# A fitted model's guesses for materials that may not exist

With ML-DFT-r2SCAN, we obtain for Sr6MgAl2Zn12Ag9 (space group Pm) a √⟨v_F²⟩ of 5.64 ×10⁵ m/s.
Calculations on BaCo2O4 (space group I41/amd) with ML-r²SCAN+U yield a max. atomic-sphere spin moment ms of 2.02 μ_B.